Properties predicted by machine learning for materials that may not exist (not first-principles results):

ML-r²SCAN predicts that Cs₂Sn(SH)₆ (Pbcn, #60) has an electronic permittivity by r2SCAN of 3.37.

ML-HSE06 gives Ba₈Hf₆O₁₉(O₂) (Amm2, #38) a predicted band gap of 4.77 eV.

ML-r2SCAN+rVV10 with HSE06 band edges gives a Li_Ca center in Ca₅MgTe₆ (C2/m, #12) (remark: further charges may be stable) a transition level above valence band (0/-1) of 0.09 eV.

ML-r²SCAN gives RbMo₈W₆N₂₁ (P6̄m2, #187) a bulk modulus of 108 GPa.

ML-r²SCAN predicts that Y₂Ta₂GeSi (P4mm, #99) has a bulk modulus of 113 GPa.

ML-r2SCAN+U predicts that a neutral Bi vacancy in Bi2O3 (R-3c) (Bi-rich) has a formation energy of 4.55 eV.

ML-r2SCAN+D3 gives amorphous Sb30Mg17Si10Se26S17 (remark: a learned potential made the glass) a predicted gap without tail states of 1.68 eV.

ML-r2SCAN+U gives CuMg(OH)₄ (P1̄, #2) an electron effective mass of 20.8 m_e.

ML-r2SCAN+rVV10 predicts that RbSrAsTe₃ (P2₁, #4) has a formation energy of -1.00 eV/atom.

ML-r2SCAN+rVV10 gives a (111)-oriented surface of NbCs₃Bi (C2/m, #12) a surface energy of 0.21 J/m2.

ML-PBEsol predicts that a (102)-oriented surface of ordered Hf₀.₂₅Ti₀.₇₅Ga (P4/mmm, #123) has a work function of 4.24 eV.

ML-r2SCAN+rVV10 gives a (010)-oriented surface of Sc₂SrO (Cmcm, #63) a work function of 2.82 eV.